Output of a DFT surrogate:

We ran ML-r²SCAN+rVV10 with HSE06 band edges on orthorhombic Ba₂ZnBi₂ (010) with a rock-salt CdO (100) overlayer and found that its Ev(CdO) - Ev(Ba₂ZnBi₂) is -2.1 eV.
We ran ML-r²SCAN+rVV10 with HSE06 band edges on F-43m GaAs(111)B on P41212 TeO2(101) and found that its Ev(GaAs) - Ev(TeO₂) is 2.6 eV.
When P2/c MgWO4(010) on R-3m NaTmS2(0001) is calculated with ML-r²SCAN+rVV10 with HSE06 band edges (remark: 4f levels left out), the Ev(MgWO₄) - Ev(NaTmS₂) is -3.6 eV.
We ran ML-r²SCAN+rVV10 with HSE06 band edges on cubic Li₂S (110) with a cubic ZnS (110) overlayer and found that its Ev(ZnS) - Ev(Li₂S) is 0.6 eV.
When F-43m ZnSe(110) on F-43m AlSb(110) is calculated with ML-r²SCAN+rVV10 with HSE06 band edges, the Ev(ZnSe) - Ev(AlSb) is -1.2 eV.
We ran ML-r²SCAN+rVV10 with HSE06 band edges on tetragonal CdZnTe₂ (100) [zincblende (110)] with a cubic RbCl (110) overlayer and found that its Ev(RbCl) - Ev(CdZnTe₂) is -3.3 eV.
When I-42d SiO2(110) on P-3m1 Ag2BaS2(0001) is calculated with ML-r²SCAN+rVV10 with HSE06 band edges, the Ev(SiO₂) - Ev(Ag₂BaS₂) is -3.1 eV.
We ran ML-r²SCAN+rVV10 with HSE06 band edges on α-B₆O (011̄2) with a cubic K₂SnCl₆ (100) overlayer and found that its Ev(K₂SnCl₆) - Ev(B₆O) is -2.4 eV.
When tetragonal Cu₂CdGeSe₄ (001) with an orthorhombic SiS₂ (100) overlayer is calculated with ML-r²SCAN+rVV10 with HSE06 band edges, the Ev(SiS₂) - Ev(Cu₂CdGeSe₄) is -2.3 eV.
When Pa-3 PtAs2(100) on P63mc InN(10-10) is calculated with ML-r²SCAN+rVV10 with HSE06 band edges, the Ev(PtAs₂) - Ev(InN) is 1.0 eV.
When tetragonal Sr₂ZnN₂ (001) with a perovskite YScO₃ (100) overlayer, fit 2 is calculated with ML-r²SCAN+rVV10 with HSE06 band edges, the Ev(YScO₃) - Ev(Sr₂ZnN₂) is -3.3 eV.
We ran ML-r²SCAN+rVV10 with HSE06 band edges on orthorhombic ScAlN₂ (010) [wurtzite (10-10)] with a tetragonal Ca₄As₂O (103) overlayer and found that its Ev(Ca₄As₂O) - Ev(ScAlN₂) is 1.6 eV.
When cubic GaAs (110) with a rhombohedral CdCN₂ (112̄0) overlayer is calculated with ML-r²SCAN+rVV10 with HSE06 band edges, the Ev(CdCN₂) - Ev(GaAs) is -1.4 eV.
We ran ML-r²SCAN+rVV10 with HSE06 band edges on cubic Si (110) with a tetragonal BaS₃ (100) overlayer and found that its Ev(BaS₃) - Ev(Si) is -0.9 eV.
We ran ML-r²SCAN+rVV10 with HSE06 band edges on rhombohedral Ga₂O₃ (0001) with an orthorhombic MgB₄ (100) overlayer and found that its Ev(MgB₄) - Ev(Ga₂O₃) is 4.6 eV.
We ran ML-r²SCAN+rVV10 with HSE06 band edges on tetragonal Ca₄As₂O (001) with a rhombohedral MgTiO₃ (011̄2) overlayer and found that its Ev(MgTiO₃) - Ev(Ca₄As₂O) is -3.7 eV.